Formula	Functional	Remark	Conduction band step from the first layer to the second layer [eV]
InGaAs (In content 87.5%)/AlPSb (Sb content 6.25%) interface on InP(001)	ML-HSE06 + SOC	this method failed a lab check	0.43
Al0.5625Ga0.4375As0.0625Sb0.9375/AlAsSb (Sb content 93.75%) interface on InAs(001)	ML-HSE06 + SOC	this method failed a lab check	0.00
InGaP (In content 75%)/InAlAs (In content 12.5%) interface on InAs(001)	ML-HSE06 + SOC	this method failed a lab check	0.42
Al0.8125Ga0.1875As/Ge on GaAs(001)	ML-HSE06 + SOC	this method failed a lab check	-0.10
ZnSeTe (Te content 31.25%)/GaPSb (Sb content 50%) interface on InP(001)	ML-HSE06 + SOC	this method failed a lab check	0.04
InAlAs (In content 56.25%)/AlGaSb (Al content 12.5%) interface on GaSb(001)	ML-HSE06 + SOC	this method failed a lab check	0.46
In0.875Ga0.125As/In0.5625Al0.4375As on AlAs0.9375Sb0.0625(110)	ML-HSE06 + SOC	this method failed a lab check	0.55
In0.375Al0.1875Ga0.4375N/InGaN (In content 25%) interface on GaN(0001)	ML-HSE06 + SOC	this method failed a lab check	0.06
Si0.21875Ge0.78125/Si0.90625In0.09375 on Si(110)	ML-HSE06 + SOC	this method failed a lab check	-0.21
MgS0.5625Se0.4375/ZnSe0.6875Te0.3125 on Si0.90625Ge0.09375(001)	ML-HSE06 + SOC	this method failed a lab check	-0.21
ZnTe/Al0.875Ga0.125As0.125Sb0.875 interface on MgS0.25Te0.75(001)	ML-HSE06 + SOC	this method failed a lab check	-0.10
Ge/Zn0.8125Mg0.1875S0.875Te0.125 interface on Si(001)	ML-HSE06 + SOC	this method failed a lab check	0.05
SiGe (Ge content 96.875%)/SiGe (Ge content 28.125%) interface on Si0.25Ge0.75(001)	ML-HSE06 + SOC	this method failed a lab check	-0.52
GaAs/SiGe (Ge content 68.75%) interface on InP(001)	ML-HSE06 + SOC	this method failed a lab check	-0.06
GaAs/ZnMgSe (Zn content 62.5%) interface on CdS(001)	ML-HSE06 + SOC	this method failed a lab check	0.43
In0.5625Ga0.4375As/In0.1875Al0.8125As on GaAs(110)	ML-HSE06 + SOC	this method failed a lab check	0.45
In0.8125Ga0.1875P/In0.25Al0.75As0.6875Sb0.3125 on GaAs(001)	ML-HSE06 + SOC	this method failed a lab check	0.25
AlAsSb (Sb content 62.5%)/In0.0625Al0.9375As0.125Sb0.875 interface on GaSb(001)	ML-HSE06 + SOC	this method failed a lab check	0.24
InGaAs (In content 50%)/CdMgS (Cd content 50%) interface on GaSb(001)	ML-HSE06 + SOC	this method failed a lab check	0.73
InAs/InAsP (P content 62.5%) interface on InAs(110)	ML-HSE06 + SOC	this method failed a lab check	0.18
Si0.4375Ge0.5625/Si0.8125Ge0.1875 on In0.1875Al0.8125P(001)	ML-HSE06 + SOC	this method failed a lab check	-0.34
In0.5625Al0.4375As0.25P0.75/AlP on InP(001)	ML-HSE06 + SOC	this method failed a lab check	-0.47
GaAsSb (Sb content 50%)/GaAs0.125P0.625Sb0.25 interface on GaSb(001)	ML-HSE06 + SOC	this method failed a lab check	0.04
In0.6875Ga0.3125As0.5P0.5/GaAs0.0625P0.4375Sb0.5 interface on Si0.625Ge0.375(001)	ML-HSE06 + SOC	this method failed a lab check	0.46